Estimates for ideal, clean interfaces

## CuPd(110)/HfO2(111) (baddeleyite structure)
ML-r²SCAN+rVV10 results
remark: this method failed a lab check: a work of adhesion's change between two substrates
interfacial work of separation: 1.2 J m-2

## Pm-3m HfIr3(111) on F-43m AlAs(110)
ML-r²SCAN+rVV10 results
remark: this method failed a lab check: work of separation
interfacial work of separation: 2.9 J m-2

## I4/mmm MoSi2(101) on Fm-3m GeTe(100)
ML-r²SCAN+rVV10 results
remark: this method failed a lab check: work of separation
interfacial work of separation: 1.5 J m-2

## hexagonal NbSi2(10-10) deposited on tetragonal ZnF2(110)
ML-r²SCAN+rVV10 results
remark: this method failed a lab check: work of separation
interfacial work of separation: 1.5 J m-2

## rock-salt NdTe(100) deposited on cubic antiperovskite Ca3PN(110)
ML-r²SCAN+rVV10 results
remark: this method failed a lab check: work of separation
interfacial work of separation: 0.9 J m-2

## cubic YP(100) deposited on cubic PdCu3(110)
ML-r²SCAN+rVV10 results
interfacial work of separation: 2.1 J m-2

## tetragonal CoPt(100) deposited on L12 CuAu3(111)
ML-r²SCAN+rVV10 results
interfacial work of separation: 3.1 J m-2

## zinc-blende ZnTe(100) deposited on rhombohedral CuFeO2(01-12)
ML-r²SCAN+rVV10 results
interfacial work of separation: 0.7 J m-2